Estimates for ideal, clean interfaces

Crystal & Method & Remark & Result \\
\hline
β′-NbRu(101) on top of hexagonal WC(11$\bar{2}$0) & estimated r2SCAN+rVV10 & - & work of interfacial separation 5.01 J m-2 \\
cubic HfRu(100) on top of tetragonal CoSn$_2$(101) & estimated r2SCAN+rVV10 & - & work of interfacial separation 3.54 J m-2 \\
Mo(110) on top of TaN-terminated tungsten carbide-structured TaN(10$\bar{1}$1) & estimated r2SCAN+rVV10 & this method has passed no lab check, and failed one on pairs that react & work of separation (WoS) 4.37 J m-2 \\
hexagonal ZrNi$_3$(0001) on top of monoclinic Y$_2$Si$_2$O$_7$(010) & estimated r2SCAN+rVV10 & this method failed a lab check: work of separation & work of interfacial separation 1.45 J m-2 \\
Zr(0001) on top of AlPO$_4$(10$\bar{1}$2) & estimated r2SCAN+rVV10 & this method failed a lab check: a work of adhesion's change between two substrates & work of separation (WoS) 1.89 J m-2 \\
orthorhombic Pt$_3$Ge$_2$(001) on top of cubic ThN(111) & estimated r2SCAN+rVV10 & - & work of interfacial separation 3.36 J m-2 \\
Pmmm KAuO2(001) on R-3m RbHoS2(0001) & estimated r2SCAN+rVV10 & - & work of interfacial separation 0.44 J m-2 \\
tetragonal BaNb$_4$O$_6$(001) on top of PbFCl-type BaHBr(001) & estimated r2SCAN+rVV10 & this method failed a lab check: work of separation & work of interfacial separation 0.41 J m-2 \\
Cr(110) on top of Li$_2$O(111) & estimated r2SCAN+rVV10 & this method failed a lab check: a work of adhesion's change between two substrates & work of separation (WoS) 0.61 J m-2 \\
hexagonal TiB$_2$(10$\bar{1}$1) on top of trigonal Ni$_2$In$_3$(0001) & estimated r2SCAN+rVV10 & - & work of interfacial separation 1.94 J m-2 \\
trigonal Sb$_2$Te(0001) on top of hexagonal Tc(0001) & estimated r2SCAN+rVV10 & - & work of interfacial separation 1.9 J m-2 \\
cubic TiRu(110) on top of trigonal CaI$_2$(0001) & estimated r2SCAN+rVV10 & this method failed a lab check: work of separation & work of interfacial separation 0.31 J m-2 \\